Neural-network predictions for known or invented materials (not simulated directly).

RaY2Si3O10 (space group #11)
functional: ML-r2SCAN meta-GGA
estimated min. direct gap: 5.58 eV

Zr2OF3 (space group #12)
functional: ML-r2SCAN+U
estimated min. direct gap: 1.10 eV

MgBi2Te4 (space group #166)
functional: ML-r2SCAN+rVV10
estimated min. direct gap: 0.99 eV

Na3Li2VCuH11 (space group #41)
functional: ML-HSE06 hybrid DFT
estimated min. direct gap: 2.86 eV

SrZn3As2Se (space group I-42d)
functional: ML-r2SCAN meta-GGA
estimated min. direct gap: 0.93 eV

KAg3Zn2Cl8 (space group #31)
functional: ML-HSE06 hybrid DFT
estimated min. direct gap: 3.78 eV

Mg4Cd10ZrTe16 (space group Cm)
functional: ML-HSE06 hybrid DFT
estimated min. direct gap: 1.70 eV

SrSnSe2 (space group #14)
functional: ML-r2SCAN+rVV10
estimated min. direct gap: 1.33 eV

Cs4NiAs2O8 (space group #2)
functional: ML-r2SCAN+rVV10
estimated min. direct gap: 2.74 eV

ZnH24C13N4O12 (space group #19)
functional: ML-r2SCAN+rVV10
estimated min. direct gap: 3.85 eV

Na5AuCl4 (space group #139)
functional: ML-r2SCAN+rVV10
estimated min. direct gap: 2.82 eV

K2TeF8 (space group #44)
functional: ML-HSE06 hybrid DFT
estimated min. direct gap: 5.37 eV